Compound  Symmetry  Case  Functional  Remark  Result
InGaAs2 (001) covered by PdGa  -  -  ML-r2SCAN with HSE06 band edges  this method failed a lab check  Schottky barrier to the conduction band 0.05 eV
orthorhombic Cs4 O10 Rb1 Se2 Y1  P212121  -  ML-r2SCAN  -  ion-clamped dielectric constant (r²SCAN) 2.72
In0.5Al0.0625Ga0.4375As/Hg0.5Mg0.5S heterojunction, (001) orientation, at the in-plane lattice constant of GaAs  -  -  ML-HSE06+SOC  this method failed a lab check  conduction-band offset (Hg0.5Mg0.5S minus In0.5Al0.0625Ga0.4375As) -0.29 eV
monoclinic Ga1 Li1 S3 Sr1  P21/c  -  ML-r2SCAN  -  m_e* 0.60 m_e
tantalum carbide (100) [Fm-3m] deposited on hafnium oxide (101) [P42/nmc], coincidence cell 3  -  -  ML-r2SCAN+rVV10  this method failed a lab check  separation work 1.64 J m⁻²
Cs3Li2RbSeS2  P21/m  -  ML-HSE06  -  estimated E_gap 3.14 eV
triclinic Cd6 In1 Mg11 S12 Se6  P1  -  ML-HSE06+D3  -  formation energy per atom -1.18 eV atom⁻¹
tetragonal Cr1 F6 Mn2  P42/mnm  -  ML-r2SCAN+U and HSE06  -  static relative permittivity 6.6
cubic Al4 As1 P3  P-43m  As and Al on each other's sites, charge: 0  ML-r2SCAN  -  swap energy ΔE_swap for two nearby atoms 3.21 eV
Mn4SiC2As  P-6m2  -  ML-r2SCAN  -  ħω_p 2.64 eV
AgTa/zirconia  -  -  ML-r2SCAN  a learned potential made the glass; this method failed a lab check  WF_eff 3.88 eV
rhombohedral La2 O4 Si1 Te1  R-3c  -  ML-r2SCAN  -  static relative permittivity 20.6
Ag(001) on PtSi(111) (MnP structure)  -  -  ML-r2SCAN+rVV10  this method failed a lab check  ideal work of separation (W_sep) 2.14 J m⁻²
tetragonal Ge1 Sb3  P-4m2  neutral Ge vacancy (V_Ge), Ge-rich  ML-r2SCAN  -  defect formation enthalpy ΔH_f 0.64 eV
hexagonal Bi1 K2 P1 Rb4  P-6m2  -  ML-r2SCAN+rVV10  -  m_e* 0.150 m_e
aluminum antimonide (001) covered by Ca5Si3  -  -  ML-r2SCAN  -  energy per unit interface area -0.49 J m⁻²